Q: What does ML-r2SCAN give for the (101) face of MgHf₃N₄ [I4/mmm, no. 139]?
A: The direction-averaged surface stress (tensile positive) is 0.8 N/m.

Q: What does ML-r2SCAN+rVV10 give for AgSc₅Se₈ [F-43m, no. 216]?
A: The zero-point energy correction is 29 meV per atom.

Task: estimate the ML-r2SCAN result for GaRh₄Se₈ [F-43m, no. 216].
Answer: density of states at the Fermi energy 0.8 per eV per atom

Q: What does ML-r2SCAN+rVV10 shifted to the HSE06 gap give for Cs₆SnF₈ [R-3, no. 148]?
A: The energy at which direct absorption first reaches 1 per micrometre is 5.4 eV.

Task: estimate the ML-r2SCAN+U result for Ba₂NiF₆ [I4/mmm, no. 139].
Answer: predicted a_V (lowest direct gap) -0.1 eV

Q: What does ML-r2SCAN give for Zn₃(SbO₄)₂ [P2₁/c, no. 14]?
A: The predicted spin-orbit-corrected direct band-gap energy is 1.8 eV.

Q: What does ML-r2SCAN give for Zn₂ScAsO₆ [C2/c, no. 15]?
A: The elastic stiffness C44 is 78 GPa.

Q: What does ML-r2SCAN shifted to the HSE06 gap give for beta-Cd₂(OH)₃Cl?
A: The 589 nm refractive index is 1.8.

Task: estimate the ML-r2SCAN result for GaMoFe₄ [F-43m, no. 216].
Answer: maximum local moment m_max 2.6 Bohr magnetons

Q: What does ML-r2SCAN give for YCuF6 [R-3]?
A: The vibrational contribution to the free energy at 100 K is 49 meV per atom.

Q: What does ML-r2SCAN shifted to the HSE06 gap give for RbPb(CO₃)F [P-6m2, no. 187]?
A: The coefficient of direct absorption for 589 nm light is 0 per μm.

Task: estimate the ML-r2SCAN result for Ca₄Sn₃O₁₀ [I4/mmm, no. 139].
Answer: longitudinal elastic wave velocity (v_l) 7.3 km s⁻¹